{"compound": "trigonal Mg2TiS4", "space_group": "P-3m1", "method": "ML-DFT-r2SCAN", "bulk modulus [GPa]": 40.2}
{"compound": "orthorhombic RbLiO", "space_group": "Cmce", "method": "ML-r²SCAN+rVV10", "bulk modulus [GPa]": 35.4}
{"compound": "orthorhombic F2MgZn5", "space_group": "Pbam", "method": "ML-DFT-r2SCAN", "bulk modulus [GPa]": 73}
{"compound": "YHfZrNi4Ge4", "space_group": "Pmn21", "method": "ML-DFT-r2SCAN", "bulk modulus [GPa]": 147}